Estimates for ideal, clean interfaces

VB₂(10-12) on top of TaTe₄(100) by ML-r2SCAN+rVV10 -> interfacial work of separation 1.73 J m-2